# Approximate values from a learned model for possibly hypothetical materials

ML-DD-RSH-CAM run on CdInAsS (R3m), C on As's site (remark: further charges may be stable) finished: (0/1−) acceptor level above the valence band = 0.03 eV
ML-r²SCAN with HSE06 band edges run on Ga27As26P (P1), P(i) defect (remark: further charges may be stable) finished: (0/1−) acceptor level above the valence band = 0.75 eV